Task: estimate the ML-r²SCAN result for a (100)-oriented surface of AlSi₃O [Pm-3m, no. 221].
Answer: surface energy γ 0.7 J/m²

Task: estimate the ML-r²SCAN result for the (11-1) surface of SrY2In4As2Pt4 [P1].
Answer: surface energy γ 1.0 J/m²

Q: What does ML-r²SCAN give for a (310)-oriented surface of Al₂Zr₃Y₆Si₁₂ [P4/mbm, no. 127]?
A: The surface energy γ is 1.4 J/m².

Task: estimate the ML-r²SCAN result for a (010)-oriented surface of Cu₂Sc₇Te₂ [Imm2, no. 44].
Answer: surface energy γ 0.9 J/m²

Q: What does ML-r2SCAN+U give for a (10-10)-oriented surface of FeMgO₂ [P3₂21, no. 154]?
A: The surface energy γ is 1.3 J/m².

Q: What does ML-r²SCAN give for a (100)-oriented surface of Ir₂AuGa [P4/mmm, no. 123]?
A: The surface energy γ is 1.7 J/m².

Task: estimate the ML-r²SCAN result for a (110)-oriented surface of Pt₅Ga₂Mg₂Y [P-1, no. 2].
Answer: surface energy γ 1.3 J/m²

Q: What does ML-r²SCAN give for a (010)-oriented surface of V₄Hf₅Zr [Amm2, no. 38]?
A: The surface energy γ is 1.9 J/m².

Task: estimate the ML-r2SCAN+rVV10 result for the (100) surface of CsPbPS4 [Pnma].
Answer: surface energy γ 0.3 J/m²

Q: What does ML-r2SCAN+rVV10 give for a (001)-oriented surface of WZr₂O₇ [P2₁, no. 4]?
A: The surface energy γ is 1.0 J/m².

Q: What does ML-r²SCAN give for a (100)-oriented surface of NbTiAlO₆ [Pc, no. 7]?
A: The surface energy γ is 1.2 J/m².

Q: What does ML-r²SCAN give for the (110) surface of AgHg3 [I4/mmm]?
A: The surface energy γ is 0.3 J/m².

Q: What does ML-r2SCAN+rVV10 give for a (010)-oriented surface of Pt₁₆VSn₁₁Pb₄ [Cm, no. 8]?
A: The surface energy γ is 1.3 J/m².

Task: estimate the ML-r²SCAN result for a (110)-oriented surface of Al₇NiLa₂ [I4₁md, no. 109].
Answer: surface energy γ 1.3 J/m²

Q: What does ML-r2SCAN+rVV10 give for the (11-1) surface of C2H4O2N2 [P21/c]?
A: The surface energy γ is 0.3 J/m².

Task: estimate the ML-r²SCAN result for a (1-11)-oriented surface of Os₂Ni₈Mn₂Ti₂Ta [P1, no. 1].
Answer: surface energy γ 2.4 J/m²